# Approximate values from a learned model for possibly hypothetical materials (not first-principles results)

We ran ML-DFT (r2SCAN) on Ag5F4I (C2/m, no. 12) and found that its formation energy is -0.99 eV atom⁻¹.